formula, symmetry, method, plasma frequency [eV]
In4GeS3, I4/mmm, ML-DFT (r2SCAN), 5.24